At the ML-r2SCAN+rVV10 shifted to the HSE06 gap level, (NF3)(CF4) (P21/m, monoclinic) shows an ideal PCE at 0.5 μm absorber thickness (direct transitions only) of 0.0 %. At the ML-r2SCAN+rVV10 shifted to the HSE06 gap level, Tl2PaRhSe4 (thallium protactinium rhodium selenide) (P2/m, monoclinic) shows an ideal PCE at 0.5 μm absorber thickness (direct transitions only) of 23.1 %. According to ML-r2SCAN+U shifted to the HSE06 gap, Ca3CoInO6 (calcium cobalt indium oxide) (R-3c, rhombohedral) has an ideal PCE at 0.5 μm absorber thickness (direct transitions only) of 0.0 %. At the ML-r2SCAN+rVV10 shifted to the HSE06 gap level, CsSe3 (cesium selenide) (P-421m, tetragonal) shows an ideal PCE at 0.5 μm absorber thickness (direct transitions only) of 19.2 %. According to ML-r2SCAN+U shifted to the HSE06 gap, Ti3Al6Fe12O28 (titanium aluminum iron oxide) (I-4m2, tetragonal) has an ideal PCE at 0.5 μm absorber thickness (direct transitions only) of 13.3 %. At the ML-r2SCAN shifted to the HSE06 gap level, Lu2(HPO3)3 (Pnma, orthorhombic) shows an ideal PCE at 0.5 μm absorber thickness (direct transitions only) of 0.0 %. At the ML-r2SCAN shifted to the HSE06 gap + SOC level, Bi3Mg2I3O14 (R-3m, rhombohedral) shows an ideal PCE at 0.5 μm absorber thickness (direct transitions only) of 1.0 %. According to ML-r2SCAN shifted to the HSE06 gap, Cd2TiO4 (cadmium titanium oxide) (Pbam, orthorhombic) has an ideal PCE at 0.5 μm absorber thickness (direct transitions only) of 0.7 %. According to ML-r2SCAN+U shifted to the HSE06 gap, CrZrO4 (chromium zirconium oxide) (P2/c, monoclinic) has an ideal PCE at 0.5 μm absorber thickness (direct transitions only) of 14.4 %. At the ML-r2SCAN+rVV10 shifted to the HSE06 gap level, La2TeS2 (Cmc21) shows an ideal PCE at 0.5 μm absorber thickness (direct transitions only) of 10.0 %. At the ML-r2SCAN+U shifted to the HSE06 gap level, Bi2NiTcO6 (bismuth nickel technetium oxide) (P21/c, monoclinic) shows an ideal PCE at 0.5 μm absorber thickness (direct transitions only) of 8.2 %. At the ML-r2SCAN+rVV10 shifted to the HSE06 gap level, C21H15NS (P-1, triclinic) shows an ideal PCE at 0.5 μm absorber thickness (direct transitions only) of 5.2 %. According to ML-r2SCAN+U shifted to the HSE06 gap, RbGeWCl5 (C2/c) has an ideal PCE at 0.5 μm absorber thickness (direct transitions only) of 14.3 %. At the ML-r2SCAN+rVV10 shifted to the HSE06 gap level, NaSrAs3Pb3O15 (P-1) shows an ideal PCE at 0.5 μm absorber thickness (direct transitions only) of 3.8 %. At the ML-r2SCAN shifted to the HSE06 gap level, K3VH7 (potassium vanadium hydride) (Fmm2, orthorhombic) shows an ideal PCE at 0.5 μm absorber thickness (direct transitions only) of 0.4 %. At the ML-r2SCAN+U shifted to the HSE06 gap level, Cs2CoPt2O6 (C2/m) shows an ideal PCE at 0.5 μm absorber thickness (direct transitions only) of 1.7 %. According to ML-r2SCAN+rVV10 shifted to the HSE06 gap, K8Bi4As2S7 (Ibca) has an ideal PCE at 0.5 μm absorber thickness (direct transitions only) of 24.3 %. According to ML-r2SCAN+rVV10 shifted to the HSE06 gap, PrSeI (P4/nmm) has an ideal PCE at 0.5 μm absorber thickness (direct transitions only) of 2.5 %. According to ML-r2SCAN shifted to the HSE06 gap, LiZnBO3 (Cc) has an ideal PCE at 0.5 μm absorber thickness (direct transitions only) of 0.1 %. At the ML-r2SCAN+U+rVV10 shifted to the HSE06 gap level, BiCrF6 (bismuth chromium fluoride) (C2, monoclinic) shows an ideal PCE at 0.5 μm absorber thickness (direct transitions only) of 0.0 %. At the ML-r2SCAN shifted to the HSE06 gap level, CsRbTlIrF6 (Fm-3m, cubic) shows an ideal PCE at 0.5 μm absorber thickness (direct transitions only) of 0.0 %. According to ML-r2SCAN shifted to the HSE06 gap, PrNbSe4 (praseodymium niobium selenide) (C2/c, monoclinic) has an ideal PCE at 0.5 μm absorber thickness (direct transitions only) of 23.7 %. According to ML-r2SCAN+rVV10 shifted to the HSE06 gap, UAsF10 (C2) has an ideal PCE at 0.5 μm absorber thickness (direct transitions only) of 0.1 %. At the ML-r2SCAN shifted to the HSE06 gap level, AgScV2Te4 (silver scandium vanadium telluride) (R3m, rhombohedral) shows an ideal PCE at 0.5 μm absorber thickness (direct transitions only) of 20.4 %.